## GaPtSc2 (P21/m)
ML-r²SCAN results
remark: probably metallic, and in good metals electrons carry most of the heat
glass limit of κ_lat: 0.717 W/mK

## Al2B24Ta (Pnn2)
ML-r²SCAN results
min. plasma freq.: 1.23 eV

## Sn4Al2MgSr2 (Cmmm)
ML-r²SCAN results
density of states at the Fermi level with spin-orbit coupling: 0.321 per eV per atom

## Rh2ZnO4 (Fd-3m), N-for-O substitution (N_O), under the most favorable growth conditions for the defect
ML-r²SCAN with HSE06 band edges results
remark: further charges may be stable
formation energy in the 0 charge state with the Fermi level at the valence band maximum: 2.27 eV

## Ca2Ge3Pb4O12 (P-1)
ML-HSE06 results
predicted smallest direct gap including spin–orbit coupling (SOC): 3.96 eV

## Cu3Ti2Ac3Ba3SeO18 (P-1)
ML-r²SCAN+U results
volume magnetization μ0M: 0.004 T

## I41/a BaAu2O4(100) on R-3m RbDyO2(10-11)
ML-r²SCAN+rVV10 results
interface dipole: 3.10 eV

## Sr3CaB4As4Rh12 (Cmm2)
ML-r²SCAN results
reflectance at 650 nm: 51.6 %

## TmAgSe2 (I41md)
ML-HSE06+D3 results
remark: 4f moments left out
net magnetization: 0.000 μB/atom

## In6Be2La6Ba3O23 (P1)
ML-r²SCAN results
predicted band-gap deformation potential dE_g/d ln V: -5.91 eV

## Ta2Ba2TeO10 (Pbca)
ML-r²SCAN+SOC results
conduction-band spin-splitting coefficient α: 0.0000 eV Å

## glassy zirconium hafnium aluminum oxide (Zr0.48Hf0.42Al0.1O1.95)
ML-r²SCAN with HSE06's shift results
remark: a learned potential made the glass; this method failed a lab check
n(633 nm): 2.115

## NiIr2Si (Fmmm)
ML-r²SCAN results
ε″ (interband, 3 eV): 17.8

## CaLa2Si2 (P4/mbm)
ML-r²SCAN results
bare conduction-electron plasma energy Ep: 1.83 eV

## PdIr3Sn4CoFe3 (P63/mmc)
ML-r²SCAN results
ε″ (interband, 0.75 eV): 41.6

## Ir5LaCa4 (P4/mmm)
ML-r²SCAN results
bulk modulus B: 94 GPa

## V3Ba5O13 (P63/m)
ML-HSE06 results
Δn: 0.021

## Ti9PbW2C6 (R3m)
ML-r²SCAN results
cohesive energy Ec: 6.70 eV per atom

## Mo2ZnNb3 (Cmmm)
ML-r²SCAN results
cohesive energy Ec: 5.42 eV per atom

## SnRh9Au2 (Cm)
ML-r²SCAN results
lowest bulk plasmon energy: 17.9 eV

## Zn3MoN4 (Pmn21)
ML-r²SCAN results
highest figure of merit for piezoelectric energy harvesting: 2.97 GPa

## K2BiCO7V (P21/m)
ML-r²SCAN shifted to the HSE06 gap results
lowest photon energy with direct absorption coefficient α_dir ≥ 1 μm⁻¹: 4.66 eV

## Cd6(O2)7 (P21/c)
ML-r²SCAN results
cohesive energy Ec: 2.86 eV per atom

## CoCrAs2O8 (P21/m)
ML-r²SCAN+U results
band gap pressure coefficient: -3 meV/GPa

## C10H8F3LiN4Te (P-1)
ML-r²SCAN+rVV10 shifted to the HSE06 gap results
long-wavelength index of refraction: 1.87

## Pt2IrGa (P4/mmm)
ML-r²SCAN results
transport spin polarization Pt: 7 %

## MoMn2 (C2/m)
ML-r²SCAN results
solar energy absorption of an opaque layer: 40.0 %

## Li2CsBr3 (P-3m1)
ML-r²SCAN+rVV10 results
ΔE to next CB: 0.94 eV

## CoLa3TeO6S3 (P63/m)
ML-r²SCAN shifted to the HSE06 gap results
refractive index n (λ = 589 nm): 2.80

## VLiRb2O4 (F-43m)
ML-r²SCAN+U results
predicted logarithmic volume derivative of the minimum direct bandgap: -1.32 eV

## TiGa3NiRu3Rh4 (P31m)
ML-r²SCAN results
smallest principal Drude plasma energy ħω_p: 2.61 eV

## BiTa5La4Te4C (P2/m)
ML-r²SCAN+rVV10 results
predicted band gap including spin-orbit coupling: 0.00 eV